formula & method & remark & electron barrier [eV] \\
\hline
fcc Cu(111)/orthorhombic FeP2(001) interface & ML-r2SCAN+rVV10 with HSE06 band edges & this method failed a lab check & 0.9 \\